Approximate values from a learned model for real and hypothetical materials (not simulated directly):

ML-r²SCAN+rVV10 run on NiSb2 (nickel diantimonide) (space group #205), (210) face finished: E_surf = 1.02 J/m²
ML-DFT (r2SCAN) run on Cs3(PoO3)Cl (space group P3m1), (11-20) surface finished: E_surf = 0.18 J/m²